{"formula": "rhombohedral BaMgO₂", "sg": "R3̄m", "xc": "ML-r2SCAN, quasi-harmonic to first order", "average linear CTE at 300 K (r2SCAN) [ppm/°C]": 16.4}
{"formula": "β-Al0.5In0.25Ga1.25O3/β-Al1.25In0.25Ga0.5O3 on β-In0.5Ga1.5O3(001)", "xc": "an ML model of a dielectric-dependent hybrid with spin–orbit coupling", "remark": "this method failed a lab check", "VBO (β-Al₀.₅In₀.₂₅Ga₁.₂₅O₃ relative to β-Al₁.₂₅In₀.₂₅Ga₀.₅O₃) [eV]": 0.30}
{"formula": "3C-SiC(001) contacted by Ni", "xc": "ML-r2SCAN meta-GGA", "interface energy E_int [J/m²]": 1.28}
{"formula": "monoclinic C₁₂H₈CuN₁₀", "sg": "P2₁/c", "xc": "ML-r2SCAN+rVV10", "me* [m_0]": 23.5}
{"formula": "SiO₂(100) [P4₁2₁2] covered by orthorhombic W₂C(010)", "xc": "ML-r2SCAN+rVV10 with HSE06 band edges", "remark": "this method failed a lab check", "Schottky barrier to the conduction band [eV]": 3.08}
{"formula": "orthorhombic Ba₃In₂N₄", "sg": "P2₁2₁2₁", "xc": "ML-r2SCAN meta-GGA", "remark": "without LO-TO splitting", "highest Γ-point phonon frequency [cm⁻¹]": 570}
{"formula": "orthorhombic Br₄PdTl₂", "sg": "Cmce", "xc": "ML-r2SCAN+rVV10", "predicted band gap Eg [eV]": 0.88}
{"formula": "Mn2CdInSbSe3", "sg": "P-1", "xc": "ML-r2SCAN+rVV10", "isotopically pure average lattice thermal conductivity at 300 K (r2SCAN, BTE) [W/m-K]": 0.82}